compound & symmetry & case & functional & result \\
\hline
Al2ZnNiAu & P-62m & - & ML-DFT (r2SCAN) & interband contribution to ε2 at 1 eV 32.9 \\
Tl₅GaSeS₃ & Cmm2 & - & ML-r2SCAN+rVV10 & magnetic moment per atom 0.000 μB/atom \\
SiNi₂As₂Rh₇Se₇ & Cmcm & - & ML-DFT (r2SCAN) & elastic stiffness constant C12 93 GPa \\
Hf2Ti4Al3C3 & C2/c & - & ML-DFT (r2SCAN) & N(EF) 0.352 per eV per atom \\
CrP₂ (chromium phosphide) & C2/m & - & ML-DFT (r2SCAN) & elastic stiffness constant C13 87 GPa \\
CeZr₆Sn₁₆TcO₄₈ & P3 & - & ML-DFT (r2SCAN) & volume per atom 12.0 Å³ per atom \\
RbK2AcI6 & R3 & - & ML-DFT (r2SCAN) & r²SCAN bandgap excluding SOC 4.52 eV \\
C₁₀H₁₈CuN₂O₈ & P2₁/c & T/K = 300 & ML-DFT (r2SCAN) & lattice thermal conductivity including grain-boundary scattering (100 nm grains) 1.32 W/mK \\